| Compound | Symmetry | Case | Theory | Remark | Result |
|---|---|---|---|---|---|
| GeS2 | No. 122 | - | ML-HSE06+D3 | - | energy of formation -0.4 eV per atom |
| Gd2BiO2(001)/BaS(100) stack | - | - | ML-r2SCAN+rVV10 with HSE06 band edges | this method failed a lab check; 4f levels left out | electron barrier 0.1 eV |
| amorphous HfO2/crystalline YLuC2 interface | - | - | ML-r²SCAN | a learned potential made the glass | unrelaxed work of separation 3.5 J/m² |
| Zr3V16Mo8 | Cmcm | (001) surface | ML-r²SCAN | - | work function 3.9 eV |